Rough figures, taken from calculations and perturbed at random.

Method: approximate r²SCAN; property: migration barrier (in all three dimensions); structure: vacancy-mediated Ge diffusion on the Ru sublattice in hcp Ru; value: about 1.6 eV.
Entry for B migration by the interstitial mechanism in Cu (Fm-3m, fcc): approximate r²SCAN migration barrier (in all three dimensions) = 0.95 eV.
Method: approximate HSE06; property: migration barrier (in all three dimensions); structure: W migration by the interstitial mechanism in Y2O3 (Ia-3, bixbyite, charge +6) (remark: In r2SCAN a form with the displaced host atom further from the guest, or the host further rearranged, lies up to 0.9 eV below the lowest compact form); value: 2.3 eV.
Based on approximate HSE06, the migration barrier (along [0 0 1]) for Br migration by the interstitial mechanism in SnO2 (P42/mnm, rutile, charge +1) is estimated at 1.0 eV.
